| Formula | Space group | System | Method | Remark | Result |
|---|---|---|---|---|---|
| Mn4As6S3 | R3m | (10-17) surface | ML-r²SCAN | - | r2SCAN-calculated hydrogen adsorption energy ΔE_H -0.1 eV |
| triclinic yttrium tantalum nitride (YTa10N16) | P-1 | - | ML-HSE06 | - | estimated VBM–CBM gap 0.0 eV |
| rhombohedral Na3N12H12Cl | R-3m | - | ML-r²SCAN | - | conduction-band effective mass 1.0 m₀ |
| monoclinic Sr2AuIn2 intermetallic | C2/m | - | ML-r²SCAN | - | bulk modulus K 39 GPa |
| interface between CuAu(101) and TiO2-terminated SrTiO3(001) | - | - | ML-r2SCAN+rVV10 | this method failed a lab check | interfacial cleavage energy 1.0 J/m^2 |
| rhombohedral CoSi2Bi | R-3 | - | ML-r2SCAN+rVV10 | - | formation energy 0.0 eV atom⁻¹ |
| hexagonal calcium copper silicide (CaCu3Si2) | P6/mmm | (10-10)-oriented surface | ML-r²SCAN | - | specific surface energy 1.1 J/m^2 |
| rhombohedral Ni3Mn3Na2Cs4F18 | R3 | - | ML-r2SCAN+U | without LO-TO splitting | highest phonon wavenumber at q = 0 (without LO–TO splitting) 492 1/cm |
| hexagonal V5Si3 | - | - | ML-r²SCAN | - | direction-averaged coefficient of linear thermal expansion (CLTE) at 300 K 7 ppm/K |
| CoAlN2 | Pna21 | - | ML-r2SCANh | - | estimated VBM–CBM gap 1.6 eV |
| tetragonal Ag4SO5 | I4/m | - | ML-r²SCAN | - | hole mass 1.3 m₀ |
| monoclinic sodium barium chromium fluoride (Na2Ba7Cr6F34) | C2/m | - | ML-r²SCAN | - | hole mass 48 m₀ |
| ZrB12(110) (Fm-3m) contact on MgO(100) (Fm-3m) | - | - | ML-r2SCAN+rVV10 with HSE06 band edges | this method failed a lab check | n-type SBH 2.7 eV |
| Hf(10-10) (P6_3/mmc) contact on InP(110) (F-43m) | - | - | ML-r2SCAN+rVV10 with HSE06 band edges | this method failed a lab check | n-type SBH 0.4 eV |
| orthorhombic technetium germanide (TcGe2) | Pnma | (010)-oriented surface | ML-r²SCAN | - | specific surface energy 1.5 J/m^2 |
| PtBi/diamond(111) stack | - | - | ML-r²SCAN | - | areal energy density of the interface 3.9 J/m^2 |
| monoclinic ordered KAlTe1.5S0.5 | C2 | - | ML-r2SCAN+rVV10 | - | hole mass 0.9 m₀ |
| Pb(111) on BaF2(110) (fluorite structure) | - | - | ML-r2SCAN+rVV10 | this method failed a lab check | interfacial cleavage energy 0.3 J/m^2 |
| tetragonal NiSb2O6 | P4_2/mnm | - | ML-r²SCAN | - | estimated VBM–CBM gap 1.2 eV |
| NaVOF4·H2O | Pna21 | - | ML-r²SCAN | - | conduction-band effective mass 23 m₀ |
| Bi2MoO6(100) (Pca2_1) deposited on CaGa4O7(110) (C2/c) | - | - | ML-r2SCAN+rVV10 with HSE06 band edges | - | valence band offset E_v(Bi2MoO6) − E_v(CaGa4O7) 0.5 eV |
| non-crystalline Al0.73B0.21Si0.06O0.78N0.5 | - | - | ML-r2SCAN with HSE06's shift | a learned potential made the glass; this method failed a lab check | estimated Tauc gap 4.9 eV |
| Cs2GeF5·H2O | C2/c | - | ML-r2SCAN+U | - | estimated VBM–CBM gap 5.2 eV |
| amorphous As62Al24Ti14 oxide | - | - | ML-r²SCAN | a learned potential made the glass | formation energy E_f -2.3 eV atom⁻¹ |